All results below come from a machine-learned surrogate that estimates what the named method would give; none is a calculation or measurement. Some random noise has been added.

The ML-HSE06 value of the binding energy (positive if they attract) (between neutral defects) for a Sr substitutional on Al neighboring a Cd substitutional on Al in θ-Al<sub>2</sub>O<sub>3</sub> is 0.3 eV.
As for Pd on Si's site next to Pd on Si's site in diamond cubic Si (Fd-3m), the Eb (energy released on pairing) for neutral defects with ML-HSE06 comes out at 0.49 eV.
Method: ML-HSE06; property: binding energy (positive if they attract) (between neutral defects); structure: a Hf-for-Si substitution complexed with Nb in an interstitial position in zinc-blende Si0.5Ge0.5 (ordered alloy phase); value: about 0.91 eV.
Q: What is the ML-HSE06 binding energy (positive if they attract) (between neutral defects) for a N vacancy adjacent to a Ni interstitial defect (V_N–Niᵢ) in 2H-aluminum nitride? A: about 4.1 eV.
For vanadium nitride (001) (rock salt structure) covered first with 4.3 atoms of silicon per square nanometre and then with rhodium (111) (remark: this method has passed no lab check, and failed one on pairs that react), ML-r2SCAN+rVV10 gives the relaxed separation energy per unit area as 2.3 J m⁻².
In the ML-HSE06 description of Mn on Zn's site next to interstitial F in InGaZnO4 (P2/m, an ordered alloy), the complex binding energy for neutral pair from neutral constituents (> 0 is attractive) is 3.5 eV.
